# Neural-network predictions for real and hypothetical materials

When amorphous In23Ga21Se36Te20 is calculated with ML-r2SCAN with HSE06's shift (remark: a learned potential made the glass; this method failed a lab check), the estimated E_Tauc is 1.03 eV.